Predictions of a model fitted to DFT for known or invented materials:

InGaAs (In fraction 0.5625)/In<sub>0.5</sub>Al<sub>0.5</sub>As<sub>0.9375</sub>Sb<sub>0.0625</sub>, coherently strained to (001)-oriented InAs | ML-HSE06 + spin-orbit coupling (remark: this method failed a lab check) | conduction band offset E<sub>c</sub>(In<sub>0.5</sub>Al<sub>0.5</sub>As<sub>0.9375</sub>Sb<sub>0.0625</sub>) − E<sub>c</sub>(In<sub>0.5625</sub>Ga<sub>0.4375</sub>As) 0.53 eV
Al<sub>0.125</sub>Ga<sub>0.875</sub>P<sub>0.5</sub>Sb<sub>0.5</sub>/Ge, coherently strained to (001)-oriented Si<sub>0.75</sub>Ge<sub>0.25</sub> | ML-HSE06 + spin-orbit coupling (remark: this method failed a lab check) | conduction band offset E<sub>c</sub>(Ge) − E<sub>c</sub>(Al<sub>0.125</sub>Ga<sub>0.875</sub>P<sub>0.5</sub>Sb<sub>0.5</sub>) -0.01 eV
In<sub>0.3125</sub>Ga<sub>0.6875</sub>As<sub>0.375</sub>Sb<sub>0.625</sub>/In<sub>0.3125</sub>Al<sub>0.6875</sub>As<sub>0.875</sub>P<sub>0.125</sub>, coherently strained to (001)-oriented AlAs<sub>0.125</sub>Sb<sub>0.875</sub> | ML-HSE06 + spin-orbit coupling (remark: this method failed a lab check) | conduction band offset E<sub>c</sub>(In<sub>0.3125</sub>Al<sub>0.6875</sub>As<sub>0.875</sub>P<sub>0.125</sub>) − E<sub>c</sub>(In<sub>0.3125</sub>Ga<sub>0.6875</sub>As<sub>0.375</sub>Sb<sub>0.625</sub>) 0.42 eV
AlAsSb (Sb fraction 0.375)/In<sub>0.9375</sub>Al<sub>0.0625</sub>As<sub>0.25</sub>P<sub>0.75</sub>, coherently strained to (001)-oriented GaAs<sub>0.5</sub>Sb<sub>0.5</sub> | ML-HSE06 + spin-orbit coupling (remark: this method failed a lab check) | conduction band offset E<sub>c</sub>(In<sub>0.9375</sub>Al<sub>0.0625</sub>As<sub>0.25</sub>P<sub>0.75</sub>) − E<sub>c</sub>(AlAs<sub>0.625</sub>Sb<sub>0.375</sub>) -0.57 eV
SiGe (Ge fraction 0.28125)/SiGe (Ge fraction 0.5625), coherently strained to (001)-oriented Si<sub>0.25</sub>Ge<sub>0.75</sub> | ML-HSE06 + spin-orbit coupling (remark: this method failed a lab check) | conduction band offset E<sub>c</sub>(Si<sub>0.4375</sub>Ge<sub>0.5625</sub>) − E<sub>c</sub>(Si<sub>0.71875</sub>Ge<sub>0.28125</sub>) 0.27 eV
ZnCdSe (Zn fraction 0.875)/Zn<sub>0.5625</sub>Mg<sub>0.4375</sub>S<sub>0.3125</sub>Se<sub>0.5</sub>Te<sub>0.1875</sub>, coherently strained to (001)-oriented GaSb | ML-HSE06 + spin-orbit coupling (remark: this method failed a lab check) | conduction band offset E<sub>c</sub>(Zn<sub>0.5625</sub>Mg<sub>0.4375</sub>S<sub>0.3125</sub>Se<sub>0.5</sub>Te<sub>0.1875</sub>) − E<sub>c</sub>(Zn<sub>0.875</sub>Cd<sub>0.125</sub>Se) 0.41 eV
In<sub>0.0625</sub>Al<sub>0.8125</sub>Ga<sub>0.125</sub>As/InAsP (P fraction 0.875), coherently strained to (001)-oriented InAs | ML-HSE06 + spin-orbit coupling (remark: this method failed a lab check) | conduction band offset E<sub>c</sub>(InAs<sub>0.125</sub>P<sub>0.875</sub>) − E<sub>c</sub>(In<sub>0.0625</sub>Al<sub>0.8125</sub>Ga<sub>0.125</sub>As) -0.45 eV
In<sub>0.25</sub>Ga<sub>0.75</sub>As<sub>0.3125</sub>Sb<sub>0.6875</sub>/GaAsSb (Sb fraction 0.5), coherently strained to (001)-oriented InAs | ML-HSE06 + spin-orbit coupling (remark: this method failed a lab check) | conduction band offset E<sub>c</sub>(GaAs<sub>0.5</sub>Sb<sub>0.5</sub>) − E<sub>c</sub>(In<sub>0.25</sub>Ga<sub>0.75</sub>As<sub>0.3125</sub>Sb<sub>0.6875</sub>) -0.04 eV
InAsP (P fraction 0.875)/InAlAs (In fraction 0.625), coherently strained to (001)-oriented InP | ML-HSE06 + spin-orbit coupling (remark: this method failed a lab check) | conduction band offset E<sub>c</sub>(In<sub>0.625</sub>Al<sub>0.375</sub>As) − E<sub>c</sub>(InAs<sub>0.125</sub>P<sub>0.875</sub>) 0.11 eV
InAlSb (In fraction 0.0625)/InAlAs (In fraction 0.875), coherently strained to (001)-oriented In<sub>0.25</sub>Ga<sub>0.75</sub>Sb | ML-HSE06 + spin-orbit coupling (remark: this method failed a lab check) | conduction band offset E<sub>c</sub>(In<sub>0.875</sub>Al<sub>0.125</sub>As) − E<sub>c</sub>(In<sub>0.0625</sub>Al<sub>0.9375</sub>Sb) -1.33 eV
In<sub>0.1875</sub>Ga<sub>0.8125</sub>As<sub>0.5</sub>P<sub>0.5</sub>/InGaP (In fraction 0.3125), coherently strained to (110)-oriented GaAs | ML-HSE06 + spin-orbit coupling (remark: this method failed a lab check) | conduction band offset E<sub>c</sub>(In<sub>0.3125</sub>Ga<sub>0.6875</sub>P) − E<sub>c</sub>(In<sub>0.1875</sub>Ga<sub>0.8125</sub>As<sub>0.5</sub>P<sub>0.5</sub>) 0.14 eV
In<sub>0.0625</sub>Al<sub>0.5</sub>Ga<sub>0.4375</sub>As/InGaAs (In fraction 0.125), coherently strained to (001)-oriented GaAs | ML-HSE06 + spin-orbit coupling (remark: this method failed a lab check) | conduction band offset E<sub>c</sub>(In<sub>0.125</sub>Ga<sub>0.875</sub>As) − E<sub>c</sub>(In<sub>0.0625</sub>Al<sub>0.5</sub>Ga<sub>0.4375</sub>As) -0.50 eV